Machine-learning estimates, not calculations

| crystal | functional | remark | work of separation W$_{sep}$ [J m⁻²] |
|---|---|---|---|
| CoAl(110)/Si$_{3}$N$_{4}$(10−10) (α-silicon nitride type) stack | ML-estimated r2SCAN+rVV10 | this method failed its lab check | 2.56 |
| I41/amd Sn(101) on I4/mmm Pr2O2Te(101) | ML-estimated r2SCAN+rVV10 | this method failed a lab check: work of separation | 0.72 |
| film of cubic AlP(100) on trigonal SrSb$_{2}$O$_{6}$(10-12) | ML-estimated r2SCAN+rVV10 | - | 2.64 |
| film of orthorhombic SrCO$_{3}$(100) on orthorhombic InOF(100) | ML-estimated r2SCAN+rVV10 | - | 1.08 |
| film of cubic CaF$_{2}$(110) on perovskite YCrO$_{3}$(100) | ML-estimated r2SCAN+rVV10 | - | 1.35 |
| Al(001) on AlPO4(10−12) (berlinite structure) | ML-estimated r2SCAN+rVV10 | this method failed a lab check: a work of adhesion's change between two substrates | 0.71 |
| film of tetragonal MoO$_{2}$(101) on cubic YZn(110) | ML-estimated r2SCAN+rVV10 | - | 2.95 |
| film of trigonal Rb$_{2}$PtC$_{2}$(11-20) on orthorhombic NaAlF$_{4}$(010) | ML-estimated r2SCAN+rVV10 | - | 0.43 |